ML-r²SCAN predicts that MgZnPt$_{2}$F$_{12}$ (space group R$\bar{3}$) has an estimated E$_{g}$ of 2.82 eV.
ML-r²SCAN+rVV10 with HSE06 band edges gives Fm-3m ScSe(100) on R-3c Al2O3(01-12) (remark: this method failed a lab check) an E$_{c}$ − E$_{F}$ at the interface of 3.01 eV.
ML-r²SCAN gives the amorphous Al$_{2}$O$_{3}$/La$_{3}$Cd interface, with 4.5 interfacial O atoms per nm² (remark: a learned potential made the glass) a work of separation W$_{sep}$ without relaxation of 3.05 J m-2.
ML-r²SCAN+rVV10 gives the Ag(001)/Ti-terminated orthorhombic perovskite-structured CaTiO$_{3}$(010) interface (remark: this method failed a lab check) a work of separation of 0.88 J m-2.
ML-RPBE predicts that Hf$_{4}$C$_{3}$P (01$\bar{1}$8) (space group R$\bar{3}$m) has an adsorption energy of atomic hydrogen at the GGA-RPBE level of -0.23 eV.
ML-r²SCAN+rVV10 gives NbAs$_{2}$(001) on a SiO$_{2}$(100) (I$\bar{4}$2d) substrate (remark: this method failed a lab check) a work of separation of 2.30 J m-2.
ML-r²SCAN with HSE06 band edges gives a native Al interstitial (Al$_{i}$) in Al$_{2}$GeO$_{4}$ (space group Ama2) (remark: further charges may be stable) an ε(+/0) − E$_{v}$ of 3.82 eV.
ML-r²SCAN predicts that Ni$_{3}$Pt$_{2}$ (space group P4/m) has a G-modulus of 93 GPa.
ML-r²SCAN+rVV10 predicts that TlBSe4 (space group R-3) has a G-modulus of 9.8 GPa.
ML-r²SCAN with hybrid band edges gives amorphous Mg0.6Ti0.4O1.4 on In2AsP (remark: a learned potential made the glass; this method failed a lab check) a conduction-band offset (insulator minus the semiconductor) of 2.40 eV.
ML-r²SCAN+rVV10 predicts that phosphorus zirconium oxynitride glass (Zr/(P+Zr) = 0.06, N/(N+O) = 0.15) (remark: a learned potential made the glass) has a formation energy of -2.20 eV/atom.
ML-r²SCAN predicts that ZrTa2AlPt2Au (space group P63/mmc) has a ΔH$_{f}$ of -0.69 eV/atom.
ML-r²SCAN predicts that Ga$_{2}$SiF$_{6}$ (space group Fm$\bar{3}$m) has an effective mass (holes) of 2.67 m_0.
ML-HSE06 on a learned potential's paths predicts that Vac_Zn migration in Ba1 O7 V2 Zn1 (space group Pnma) (ion charge: 2, path: the easiest) has a migration barrier of 1.19 eV.
ML-HSE gives the (0001) surface of Nd2TeF4 (space group R-3m) (from the bulk band edges) (remark: 4f levels left out) an ionization potential (IP) of 4.43 eV.
an ML model of a dielectric-dependent hybrid + spin-orbit coupling predicts that the KTaO$_{3}$/LaAlO$_{3}$ heterojunction on SrTiO$_{3}$(001) (remark: this method failed a lab check) has a conduction-band offset (second layer minus the first layer) of 1.82 eV.